Estimates for ideal, clean interfaces

| compound | functional | remark | interfacial work of separation [J/m^2] |
|---|---|---|---|
| Ir(001) on LaOCl(001) (matlockite structure) | ML-estimated r²SCAN+rVV10 | this method failed a lab check: a work of adhesion's change between two substrates | 0.81 |
| film of RbO(001) (Immm) on Mg2NF(001) (I41/amd) | ML-estimated r²SCAN+rVV10 | - | 0.29 |
| film of triiron aluminide (111) (Fm-3m) on cadmium sulfide (0001)B (P63mc) | ML-estimated r²SCAN+rVV10 | this method failed a lab check: work of separation | 2.18 |
| film of Pt3Si(11-1) (C2/m) on rubidium pentasulfide (001) (P212121) | ML-estimated r²SCAN+rVV10 | this method failed a lab check: work of separation | 1.21 |
| Fd-3m YIr2(110) on R-3c LaAlO3(11-20) | ML-estimated r²SCAN+rVV10 | this method failed a lab check: work of separation | 1.72 |
| film of sodium bromide (100) (Fm-3m) on arsenic pentoxide (100) (P212121) | ML-estimated r²SCAN+rVV10 | - | 0.63 |
| Pm-3m TiRe(111) on P4/mbm Hf3Si2(111) | ML-estimated r²SCAN+rVV10 | - | 4.73 |
| Fd-3m YPt2(100) on Pm-3n Mo3Ga(100) | ML-estimated r²SCAN+rVV10 | - | 3.71 |
| film of dinickel boride (101) (I4/mcm) on lanthanum niobate (22-1) (C2/c) | ML-estimated r²SCAN+rVV10 | this method failed a lab check: work of separation | 1.34 |
| Pm-3m ScAl3(100) on I4/mcm Mo2B(001) | ML-estimated r²SCAN+rVV10 | - | 4.59 |
| P6422 TaSi2(0001) on Pm-3n Nb3Pt(111) | ML-estimated r²SCAN+rVV10 | - | 4.26 |
| film of LaMg(111) (Pm-3m) on HZO(102) (P21) [ferroelectric hafnia (210)] | ML-estimated r²SCAN+rVV10 | this method failed a lab check: work of separation | 1.98 |
| film of molybdenum disilicide (110) (I4/mmm) on ErMg(100) (Pm-3m) | ML-estimated r²SCAN+rVV10 | - | 3.16 |
| film of Ti3Ge(101) (I-4) on zirconium monosilicide (001) (Cmcm) | ML-estimated r²SCAN+rVV10 | - | 3.65 |
| P-3m1 SrMg2Bi2(0001) on P4/nmm LaCuOS(101) | ML-estimated r²SCAN+rVV10 | - | 1.02 |
| Al(111) on GeO2(100) (rutile structure) | ML-estimated r²SCAN+rVV10 | this method failed a lab check: a work of adhesion's change between two substrates | 1.49 |